1. HoCo2V2 [I4/mmm], (001) surface: ML-r2SCAN meta-GGA surface energy γ 1.90 J m-2
2. (101)-oriented BaEu3Ag4Bi4 surface [#12]: ML-r²SCAN+rVV10 surface energy γ 0.78 J m-2
3. Ba3Cu4Si4 [Immm], (121) surface: ML-r2SCAN meta-GGA surface energy γ 0.66 J m-2
4. (100)-oriented CaMn2CoGe4 surface [#107]: ML-r2SCAN meta-GGA surface energy γ 0.94 J m-2
5. Ti2SiO6 [P-31m], (0001) surface: ML-r²SCAN+U+rVV10 surface energy γ 1.04 J m-2
6. (01-12)-oriented HfIn surface [#166]: ML-r2SCAN meta-GGA surface energy γ 1.28 J m-2
7. VAlGeP4 [I-4], (301) surface: ML-r²SCAN+rVV10 surface energy γ 1.13 J m-2
8. (111)-oriented Co16Al15B surface [#65]: ML-r2SCAN meta-GGA surface energy γ 2.43 J m-2
9. (110)-oriented YIr4Ge6 surface [#121]: ML-r2SCAN meta-GGA surface energy γ 1.34 J m-2
10. (100)-oriented Hf5MoSi4 surface [#83]: ML-r2SCAN meta-GGA surface energy γ 2.37 J m-2
11. ScOsSi [P-62m], (10-10) surface: ML-r2SCAN meta-GGA surface energy γ 2.54 J m-2
12. (0001)-oriented Li2PtRu2 surface [#166]: ML-r2SCAN meta-GGA surface energy γ 0.76 J m-2
13. (001)-oriented Rh5AlSi2 surface [#12]: ML-r2SCAN meta-GGA surface energy γ 1.92 J m-2
14. Ba3Ge4Mg7 [C2/m], (001) surface: ML-r2SCAN meta-GGA surface energy γ 0.61 J m-2
15. (210)-oriented Mg2Co2AlGe surface [#115]: ML-r2SCAN meta-GGA surface energy γ 1.36 J m-2
16. (10-12)-oriented ordered Ti1.5Hf0.5N surface [#194]: ML-DFT (PBEsol) surface energy γ 2.30 J m-2